Neural-network predictions for possibly hypothetical materials (not calculations).

BiRh3Ca2 (space group R-3m)
functional: ML-DFT (r2SCAN)
plasma frequency: 3.60 eV